{"compound": "orthorhombic Ti2VPd", "space_group": "Ama2, orthorhombic", "method": "ML-DFT-r2SCAN", "magnetization M [Bohr magnetons per atom]": 0.000}
{"compound": "orthorhombic CuAuBe4", "space_group": "Pmmm, orthorhombic", "method": "ML-DFT-r2SCAN", "formation energy per atom including spin-orbit coupling [eV atom⁻¹]": -0.10}